# Values estimated by a neural network for possibly hypothetical materials

We ran ML-r2SCAN with HSE06 band edges on the Pd₂Ge/CdTe(001) metal-semiconductor junction (remark: this method failed a lab check) and found that its electron barrier height is 0.42 eV.
When the AuZn/Ga₂AsP(110) metal-semiconductor junction is calculated with ML-r2SCAN with HSE06 band edges (remark: this method failed a lab check), the electron barrier height is 1.30 eV.
When the MoIr₃/ZnO(0001̄) metal-semiconductor junction is calculated with ML-r2SCAN with HSE06 band edges (remark: this method failed a lab check), the electron barrier height is 0.16 eV.
When the MgIn/GaAs(100) metal-semiconductor junction is calculated with ML-r2SCAN with HSE06 band edges (remark: this method failed a lab check), the electron barrier height is 0.49 eV.
When the ZrNi₃/β-Ga₂O₃(100) metal-semiconductor junction is calculated with ML-r2SCAN with HSE06 band edges (remark: this method failed a lab check), the electron barrier height is 0.23 eV.
When the ScAg₄/GaN(0001̄) metal-semiconductor junction is calculated with ML-r2SCAN with HSE06 band edges (remark: this method failed a lab check), the electron barrier height is 0.70 eV.
We ran ML-r2SCAN with HSE06 band edges on the Zr₃Au/GaP(100) metal-semiconductor junction (remark: this method failed a lab check) and found that its electron barrier height is 0.97 eV.
When the NbRh₃/Ge(110) metal-semiconductor junction is calculated with ML-r2SCAN with HSE06 band edges (remark: this method failed a lab check), the electron barrier height is 0.58 eV.